Cr2Pd4Cd3 (C2/m) / ML-r2SCAN meta-GGA / crystal binding energy relative to isolated atoms: 3.2 eV atom⁻¹
monoclinic Fe₂ZnN (No. 12) / ML-r2SCAN meta-GGA / elastic stiffness constant C33: 262 GPa